These calculated values have been blurred a little, so none is exact.

Approximate r2SCAN (Ansatz, on VASP's structure) predicts the dopant segregation energy referenced to the bulk for Al for Ge in plane 3 (site 4, with 3 Ge and 1 Si as neighbours) at a contact of amorphous Ti0.62(Si,Ge)0.38 on Si0.5Ge0.5, sample 2 to be -0.62 eV.
What does approximate HSE06+SOC give for the barrier height for holes going from In0.9375Ga0.0625As to In0.6875Ga0.3125As0.625Sb0.375 of the InxGa1−xAs (x = 0.9375)/In0.6875Ga0.3125As0.625Sb0.375 interface (substrate: GaSb(001))? about -0.25 eV.
With approximate HSE06, the ΔE for solute transfer (bulk GaAs → bulk Al0.25Ga0.75As) for the Mg-for-Al or Mg-for-Ga substitution at the heterointerface of Al0.25Ga0.75As on (001)-oriented GaAs (1.56 × 10¹⁴ atoms per square centimeter) is -0.1 eV.
Note on a bilayer with MoxW1−xSe2 (x = 0.5) on top of PtSSe: barrier height for electrons going from PtSSe to Mo0.5W0.5Se2 with approximate r2SCAN+rVV10 with HSE06 band edges is about -0.4 eV.
Approximate r2SCAN | migration of the Zr_Hf–Va_Hf pair in polar orthorhombic hafnia (charge state -4) (remark: The r2SCAN search in 96 sites also met a path whose top is at only about 2.3 eV) | energy of the highest-lying transition state in which the impurity atom moves | about 3.0 eV
When B_i diffusion in α-quartz germania (charge state +1) is treated with approximate r2SCAN, the migration barrier for 3D percolation is 2.9 eV.
The approximate HSE06 functional places the migration barrier for 3D percolation for migration of the Te_As–Va_As pair in zinc-blende aluminum arsenide (charge state +2) (remark: The guest and the vacancy have formal charges of one sign, so they may repel, and be kept together only by the definition) at 2.7 eV.
Modelling a tin atom occupying an aluminum lattice site in wurtzite aluminum nitride (P63mc, #186) with approximate HSE06, one finds that the (−1/+1) level's depth below the conduction band minimum is about 1.21 eV.
In approximate HSE06, the association energy (neutral pair from neutral constituents, isolated defects minus complex) associated with the tin–vacancy complex (Sn_Zn–Va_O) in wurtzite zinc oxide (P63mc, #186) is 1.17 eV.
